Surrogate-model predictions

Q: What does estimated r2SCAN+rVV10 give for P4/mmm CuAu(001) on Fm-3m Au(110)?
A: The W_sep is 3.29 J/m2.

Task: estimate the estimated r2SCAN+rVV10 result for YPo(100) with a Ni2B(101) overlayer.
Answer: W_sep 2.37 J/m2